cadmium titanate (space group Cmc2_1) was studied in ML-DFT (r2SCAN), where its ν equals 0.324.

Within ML-r2SCAN+rVV10, KHgCl3 (space group Pm-3m) is found to have a ν of 0.364.

C23H34O3 (space group P1) was studied in ML-r2SCAN+rVV10, where its ν equals 0.290.

Within ML-DFT (r2SCAN), NaLi2N3O9 (space group I-4m2) is found to have a ν of 0.317.

La9Bi5O5 (space group P4/n) was studied in ML-r2SCAN+rVV10, where its ν equals 0.297.

Ca2MgTl2Si3O12 (space group P1) was studied in ML-DFT (r2SCAN), where its ν equals 0.312.

TlSeO3H (space group Pnma) was studied in ML-DFT (r2SCAN), where its ν equals 0.316.

Within ML-DFT (r2SCAN), Sr8CuPd3Rh3Au (space group C2) is found to have a ν of 0.310.

antimony(III) telluride (space group R-3) was studied in ML-r2SCAN+rVV10, where its ν equals 0.239.

Sr3Pd2Au9 (space group Immm) was studied in ML-DFT (r2SCAN), where its ν equals 0.369.

Ca7GeN6 (space group Pbcn) was studied in ML-DFT (r2SCAN), where its ν equals 0.252.

Y3B2 (space group P4/mbm) was studied in ML-DFT (r2SCAN), where its ν equals 0.238.

ZnBeSn2N4 (space group R-3) was studied in ML-DFT (r2SCAN), where its ν equals 0.292.

CaNb6Ni7Te20 (space group R-3m) was studied in ML-r2SCAN+rVV10, where its ν equals 0.275.

La2IrZn (space group P2_1/m) was studied in ML-DFT (r2SCAN), where its ν equals 0.394.

Ca4La2Al3Zn4PdPt2 (space group R3m) was studied in ML-DFT (r2SCAN), where its ν equals 0.311.

Y3Mn3V6Ge11 (space group P-4m2) was studied in ML-DFT (r2SCAN), where its ν equals 0.201.

Within ML-r2SCAN+U, Na2Li6Tb3ErO10 (space group P2_1/c) is found to have a ν of 0.250.

Mg3CoRh3PbAu (space group Cmmm) was studied in ML-DFT (r2SCAN), where its ν equals 0.292.

Si3F4 (space group I-42d) was studied in ML-DFT (r2SCAN), where its ν equals 0.303.

Within ML-DFT (r2SCAN), CaIrZn2 (space group Cmcm) is found to have a ν of 0.325.

Within ML-DFT (r2SCAN), Cr3Co5 (space group Amm2) is found to have a ν of 0.224.

Within ML-r2SCAN+U, Be3Mn4Sn3O12S (space group P-43n) is found to have a ν of 0.352.

Y3Ta2N4 (space group P-3m1) was studied in ML-r2SCAN+rVV10, where its ν equals 0.255.

Within ML-DFT (r2SCAN), Ca3LaSi2 (space group Pmc2_1) is found to have a ν of 0.250.

CrNO3 (space group R3c) was studied in ML-DFT (r2SCAN), where its ν equals 0.268.

Ba2Ca7 (space group P-31m) was studied in ML-DFT (r2SCAN), where its ν equals 0.284.

La3Zn2Ni14Ge4P6 (space group R-3m) was studied in ML-DFT (r2SCAN), where its ν equals 0.347.

Within ML-DFT (r2SCAN), Sr6Cu(WN2)2N3 (space group R3m) is found to have a ν of 0.311.

Within ML-DFT (r2SCAN), Ca2In3Ge2 (space group Cmmm) is found to have a ν of 0.301.

Within ML-DFT (r2SCAN), Ti6Rh7In16 (space group Fm-3m) is found to have a ν of 0.342.

Hf6Sc3CoNi2Ag4 (space group P1) was studied in ML-DFT (r2SCAN), where its ν equals 0.346.